Sn(NO₃)₂ (P2₁3) by ML-r2SCAN shifted to the HSE06 gap -> linear absorption coefficient (direct transitions, 589 nm) 0.0 per μm